# Output of a DFT surrogate for known or invented materials (not simulated directly)

Calculations on a (311)-oriented Sr2CoVO6 surface [Fm-3m] with ML-r2SCAN+U yield a predicted E_gap at the surface of 0.95 eV.
With ML-PBEsol+U, we obtain for TmBiRu2O7 [P31m] a position of the strongest infrared absorption band of 457 1/cm.
Calculations on Mg5PdAl [P4/mmm] with ML-r²SCAN yield a resistivity–mean free path product (ρλ) of 13.2 ×10⁻¹⁶ Ω m².
Calculations on LuY8Mn7O24 [P-1] with ML-r2SCAN+U yield a ρ of 5.96 g/cm³.
With ML-r²SCAN, we obtain for LaPd4Ge2 [P42/mnm] a square root of the mean-square Fermi velocity of 4.16 ×10⁵ m/s.
With ML-r²SCAN, we obtain for LaB2O4F [Pbca] (calculated at 300 K) a median mean free path of heat carriers of 2.88 nm.
Calculations on C12H11PO2S2 [P-1] with ML-HSE06 yield a predicted direct band gap of 3.42 eV.
Calculations on Ba2CaCoAl2F14 [C2/c] with ML-r2SCAN+U yield an E(lowest non-FM order) − E(FM) of 1 meV per magnetic atom.
With ML-r²SCAN, we obtain for Sr4Ga3Al [Pmm2] a largest intraband plasma frequency of 3.47 eV.
With ML-r²SCAN, we obtain for SnGa2 [Imma] an average interband ε₂ between 800 and 2500 nm of 95.1.
With ML-r²SCAN, we obtain for Nb8Ni [I4/mmm] a longitudinal acoustic velocity of 5.31 km s⁻¹.
With ML-r²SCAN, we obtain for MgBe4S5 [P3m1] an absolute value of the hydrostatic piezoelectric modulus d_h of 0.35 pC/N.
Calculations on Ca2ZnMn [P4/mmm] with ML-r²SCAN yield a volume-specific absorption cross-section σ_abs/V of a small sphere in H₂O (400–700 nm) of 36.3 μm²/μm³.
Calculations on Fe2Rh2Cu [C2/m] with ML-r²SCAN yield a spin polarization ratio at the Fermi level of -47 %.
With ML-r²SCAN, we obtain for SrCu4Zn4 [I4/m] a position of the reflectivity dip of 425 nm.
Calculations on (C10H10N2)(C4O4) [P-1] with ML-r2SCAN + spin-orbit coupling yield a CB spin-splitting coefficient α of 0.0000 eV Å.
Calculations on C22H30MgO10 [P-1] with ML-r²SCAN yield a r2SCAN band gap without spin-orbit coupling of 3.45 eV.
Calculations on Ag2MgO2 [C2/c] with ML-r2SCAN+rVV10 yield a ρ of 6.57 g/cm³.
Calculations on FeCrV2O8 [C2/m] with ML-r2SCAN+U yield a maximum spin moment within an atomic sphere of 3.94 μB.
With ML-r2SCAN+rVV10 shifted to the HSE06 gap, we obtain for BaPuBr6 [P-31c] a static refractive index n(0) of 1.89.
With ML-r²SCAN, we obtain for Ra2PbGe2O7 [P-421m] a peak electromechanical coupling k² of the shear thickness mode of 0.9 %.
With ML-r²SCAN, we obtain for HfScGa2Ir2Ru2 [P3m1] an interband contribution to ε_2 at 5 eV of 14.1.
Calculations on TbAl7GaRuO15 [P-1] with ML-r2SCAN and HSE06 yield a highest infrared-active longitudinal optical mode frequency of 897 1/cm.
With ML-r²SCAN, we obtain for Sc2PdSe5 [R3c] (remark: probably metallic, and in good metals electrons carry most of the heat) a κ_ph,min of 0.506 W/m-K.